ScZn in Pm-3m, (100) surface; ML-r2SCAN; work function 4.0 eV
Zr24GeO47 in P1, (100) surface; ML-r2SCAN; ionization potential (IP) 4.4 eV
NaSbF4 in P21/c; ML-r2SCAN; static dielectric constant 7
La0.5Bi0.5Al0.25Sc0.75O3–Na0.5K0.5TaO3 heterointerface grown on LaScO3(001); an ML model of a dielectric-dependent hybrid with spin–orbit coupling (remark: this method failed a lab check); conduction band step from the first layer to the second layer -0.8 eV
BeInGa2SiN5 in P21, (101) surface; ML-r2SCAN; ionization potential (IP) 5.6 eV
TaFe3 intermetallic in P63/mmc, (10-10) face; ML-r2SCAN; E_surf 2.6 J m-2
BSe in R3m, for T = 300 K; ML-r²SCAN+rVV10; κ_lat without phonon-isotope scattering 129 W m-1 K-1
Sr4InSi in C2/c; ML-r²SCAN, quasi-harmonic to first order; mean linear thermal expansion coefficient at 300 K from r2SCAN 17 ppm/K
Fe3CoPt in Cmmm, (001) surface; ML-RPBE; adsorption energy of CO calculated with the RPBE functional -1.3 eV
amorphous SiO2/HfO2 gate stack with 75% Mg–25% Y oxide dipole layer; ML-r2SCAN (remark: a learned potential made the glass; this method failed a lab check; the HfO2 is largely crystalline); threshold voltage shift -0.37 V
C2/c SrSiO3(11-1) on P-3m1 SnS2(0001), fit 2; ML-r²SCAN+rVV10 (remark: this method failed a lab check); work of separation per unit area 0.3 J m-2
YInN2 in P63/mmc; ML-r2SCAN; rigidity modulus 75 GPa
barium tin fluoride BaSnF6 in R-3; ML-HSE06 with spin-orbit coupling where it matters, over all directions; CBM effective mass 0.6 m₀
potassium gallium phosphide KGaP8 in Ama2; ML-HSE06; estimated band-gap energy 1.7 eV
lead magnesium ruthenium oxide Pb2MgRuO6 in C2/m; ML-HSE06; estimated band-gap energy 0.7 eV
Sr7V4Rh4Au4O33 in C2/m, at 300 K; ML-r2SCAN; κ_lat without phonon-isotope scattering 2.1 W m-1 K-1